Rough figures, taken from calculations and perturbed at random

Compound	Symmetry	System	Method	Remark	Result
m-HfO2	-	complex formed by a C atom occupying an O lattice site and a Sr atom occupying a Hf lattice site (C_O–Sr_Hf)	approximate HSE06	-	(3-/4-) CTL above the VBM 3.78 eV
HfZrO4	Pc	interstitial H next to interstitial O, an ordered alloy	approximate HSE06	-	binding energy of the complex (H_i^{+} + O_i^{0} -> (H_i-O_i)^{+}, positive = bound) 0.02 eV
diamond cubic Si	Fd-3m	As on Si's site next to interstitial O	approximate HSE06	-	binding energy of the complex (As_Si^{+} + O_i^{0} -> (As_Si-O_i)^{+}, positive = bound) 0.28 eV
hexagonal GaN	-	complex formed by a Fe atom occupying a Ga lattice site and a vacancy on the N sublattice (Fe_Ga–V_N)	approximate HSE06	-	binding energy of the complex (Fe_Ga^{-} + V_N^{0} -> (Fe_Ga-V_N)^{-}, positive = bound) 1.81 eV
beta-Ga2O3	C2/m	complex formed by an Al atom occupying a Ga lattice site and a vacancy on the Ga sublattice (Al_Ga–V_Ga)	approximate HSE06	Al_Ga–v_Ga can rearrange into a lower defect; v_Ga can rearrange into a lower defect	binding energy of the complex (Al_Ga^{0} + V_Ga^{0} -> (Al_Ga-V_Ga)^{0}, positive = bound) 0.23 eV
corundum Al2O3	-	interstitial Sn (Sn_i) diffusion, charge state 0	approximate r²SCAN	In r2SCAN a form with the displaced host atom further from the guest, or the host further rearranged, lies up to 0.4 eV below the lowest compact form	E_mig for 3D diffusion 1.95 eV